crystal	space group	method	remark	maximum zone-center phonon frequency (no LO-TO splitting) [cm-1]
BaRh2O4	Fd-3m	ML-r²SCAN	without LO-TO splitting	598
Mg2SiSe4	Pnma	ML-r²SCAN	without LO-TO splitting	463
NaTa3Ag2O9	P-1	ML-r²SCAN	without LO-TO splitting	923
RbGaSe3	P21/c	ML-r2SCAN+rVV10	without LO-TO splitting	305
TaIr₄Ge	P2₁/m, #11	ML-r²SCAN	without LO-TO splitting	248
La₂CoPdO₆	P2₁/c, #14	ML-r²SCAN	without LO-TO splitting	586
La₂HfO₅	Pnma, #62	ML-HSE06	without LO-TO splitting	745
KGd(SeO4)2	P-3m1	ML-r²SCAN	without LO-TO splitting	995
GaTe	P-6m2	ML-r2SCAN+rVV10	without LO-TO splitting	276
CdBeS₂	P-4m2, #115	ML-r²SCAN	without LO-TO splitting	520
BaTa₃Ga₆PO₂₀	P-1, #2	ML-r²SCAN	without LO-TO splitting	1009
NaMgBi	F-43m, #216	ML-r2SCAN+rVV10	without LO-TO splitting	205
antifluorite lithium oxide	-	ML-r²SCAN	without LO-TO splitting	527
Ba₂CrHfO₆	P2₁/c, #14	ML-r2SCAN+U	without LO-TO splitting	795
KNp₄O₁₂	C2/m, #12	ML-r²SCAN	without LO-TO splitting	820
Ca₁₀V₃O₁₂(NO₄)₃F₂	P-6, #174	ML-r²SCAN	without LO-TO splitting	1329
GeIr₂O₆	P-42₁m, #113	ML-r²SCAN	without LO-TO splitting	774
YPo2B4RhO13	P-1	ML-r²SCAN	without LO-TO splitting	1326
NaTaSF4	P4/nmm	ML-r2SCANh	without LO-TO splitting	722
Hf₃Th₄CdIn₂O₁₈	I2₁2₁2₁, #24	ML-r²SCAN	without LO-TO splitting	707
Sc2V3O8	P-1	ML-PBEsol+U	without LO-TO splitting	690
RbKNaTlF6	P21	ML-r²SCAN	without LO-TO splitting	468
Na₂Li₄Sc₃Cl₁₀F₅	Pc, #7	ML-r²SCAN	without LO-TO splitting	548
FrReF8	P4/nmm	ML-r²SCAN	without LO-TO splitting	743
Lu₂ZrO₅	P4/n, #85	ML-r²SCAN	without LO-TO splitting	741
BaB₂S₆	P-31m, #162	ML-r2SCANh	without LO-TO splitting	783
Rb3Ag3Sb2Se4O4	P21	ML-r²SCAN	without LO-TO splitting	736
CrSnSeF2	P4/mmm	ML-r²SCAN	without LO-TO splitting	347
K₂In₂Te₃	Fmm2, #42	ML-r²SCAN	without LO-TO splitting	193
Hf₄TeO₁₀	P-1, #2	ML-HSE06	without LO-TO splitting	814
RbAlS2	C2/c	ML-r2SCAN+rVV10	without LO-TO splitting	513
TiCr₂O₅	R-3c, #167	ML-PBEsol+U	without LO-TO splitting	728